Estimated by a model fitted to DFT

We ran estimated HSE06 on a nickel interstitial adjacent to substitutional niobium on the molybdenum site in 2H-molybdenum disulfide (space group P6$_3$/mmc) and found that its binding energy (positive if they attract) (Nb_Mo(-1) + Ni_i(+1) → Nb_Mo–Ni_i(0)) is 0.54 eV.